We used a machine-learned model to estimate what the named method would give for every value below; these are not calculations or measurements. Some random noise has been added.

Modelling one Ta atom in an interstitial position attached to a vacancy with three C on neighbouring lattice sites in germanium with ML-predicted HSE06, one finds that the interstitial detachment energy (cost of moving the added interstitial far from the cluster, all species neutral) is 5.75 eV.
Q: What is the ML-predicted HSE06 pair binding energy (neutral charge states, negative if unbound) for a single Sb atom replacing P in the first coordination shell of the Zr_Ga substitutional defect in zinc-blende GaP? A: 0.12 eV.
Based on ML-predicted HSE06, the defect-pair binding energy for Y on the Si sublattice and Ag at an interstitial site side by side in SiGe (remark: all defects neutral) is estimated at 2.5 eV.
System: a pair of adjacent defects in HfO2 (Pca21) comprising the Mn interstitial and Ni at an interstitial site; functional: ML-predicted HSE06; pair binding energy (energy of the isolated neutral defects minus that of the neutral pair): about 0.8 eV.
Our ML-predicted r2SCAN estimate of the solute segregation energy (energy with the dopant at its preferred interface site less that with it in the semiconductor) for the N_i defect at an interface site in the YGe/SiGe(110) stack (remark: an idealized interface) is about -3.0 eV.
Checked the ML-predicted HSE06 defect-pair binding energy for an interstitial Ag atom with the Si-on-O substitution as its nearest neighbour in In2O3 (remark: all defects neutral) and got 1.58 eV.
With ML-predicted HSE06, the neutral-pair binding energy (positive when the pair is more stable than its separate neutral parts) for a defect pair in rutile SnO2 with Ru occupying one Sn site next to an interstitial Mn atom is 3.3 eV.
For a pair of adjacent defects in AlAs (F-43m) comprising the Bi-on-As substitution and Mg on the Al sublattice, the ML-predicted HSE06 pair stabilization energy (energy saved by combining two neutral defects into a neutral complex) is 0.4 eV.
The impurity-modified work of separation obtained with ML-predicted r2SCAN for Ir(111) on V-ended VB2(0001) (aluminium diboride structure) with a sheet density of 5.6e14 H atoms per cm² trapped beneath the film (remark: not checked against measurements) is 4.40 J/m².
Method: ML-predicted HSE06; property: neutral-pair binding energy; structure: one F atom in an interstitial position and one Ti atom in an interstitial position on neighbouring sites in hexagonal La2O3; value: about 4.4 eV.
[ML-predicted HSE06] The vacancy-dopant cluster binding energy (amount by which the neutral cluster lies below all its isolated neutral parts) for the dopant-decorated vacancy SeNV in Ge (Fd-3m) is 4.1 eV.
For the La5Si3/Ge(001) interface with Al substituting for Ge (remark: an idealized interface), the segregation energy (energy change on moving the dopant from inside the semiconductor to its most stable interface site) expected from ML-predicted r2SCAN is -1.3 eV.
Note that the ML-predicted HSE06 incremental binding energy (separate cluster and interstitial minus the combined complex, all neutral) for a single Cr interstitial bound to the Al2V cluster in Ge is 2.5 eV.
